Estimates, from a fitted model

For each compound: ML-estimated band gap energy [eV]; ML-estimated characteristic Debye temperature [kelvins]; ML-estimated bulk modulus [GPa]
RbSn2Cu3O6 | 2.1 325 103
thallium potassium sulfide Tl1.88K0.12S | 1.1 106 17.8
KAs0.96Sb0.04OF4 | 5.8 233 19.8
silver gallium indium selenide AgGa0.92In0.08Se2 (I-42d) | 1.7 198 52
Ba3Ho2SnP4S17 | 2.9 243 34.2
barium iron vanadium sulfide Ba0.96Fe0.04VS3 (Cmc21) | 0.8 242 42.1
H1.5S0.5 | 6.3 207 4.77
Cd0.02Cu0.98HgSeBr | 1.7 144 33.0
Cs2Ag0.15Na0.85FeCl6 | 2.1 188 21.6
barium selenide Ba3Se4 | 1.8 181 35.7
FeSeI7 | 1.3 107 10.7
RbCa3S3ClO16 | 7.5 358 42.5
Ag5H3Se2I2 | 2.0 132 30.5
CsPrTe3O8 | 3.4 229 38.5
AgInSe0.91S1.09 | 1.6 185 47.4
Rb1.6Cs0.4S | 3.0 153 18.1
NaYZnTe3 | 1.6 175 26.6
aluminum gallium phosphide Al0.19Ga0.81P (F-43m) | 2.3 448 87
GaAs0.98Sb0.02 | 1.3 342 73
TeFe(BiO3)2 | 2.1 245 57
Bi1.07Sb0.93Se3 | 0.8 169 36.2
Li4SnTe3 | 1.3 199 24.8
Cs2SnAs2O8 | 4.2 286 43.1
PrLuS0.03Se2.97 | 1.5 225 69